Approximate values from a learned model:

- CsC2N5 (space group C2/c): ML-r2SCAN (remark: without LO-TO splitting) highest optical phonon frequency at Γ 2269 cm^-1
- SrMgU2W2O14 (space group P212121): ML-r2SCAN (remark: without LO-TO splitting) highest optical phonon frequency at Γ 960 cm^-1
- K4Ce3ScS8 (space group R-3m): ML-r2SCAN+rVV10 (remark: without LO-TO splitting) highest optical phonon frequency at Γ 290 cm^-1
- RaGd2O4 (space group Fd-3m): ML-r2SCAN (remark: without LO-TO splitting) highest optical phonon frequency at Γ 545 cm^-1